Estimates, from a fitted model

Columns: ML-estimated low-frequency dielectric constant; ML-estimated Debye temperature θ_D [K]; ML-estimated formation enthalpy [eV/at.]; ML-estimated high-frequency dielectric constant; ML-estimated melting temperature [K]
SrLu6Si7O24 = 8.4, 480, -3.54, 2.99, 2100
ErMg4B3S10 = 9.7, 360, -1.26, 4.81, 1200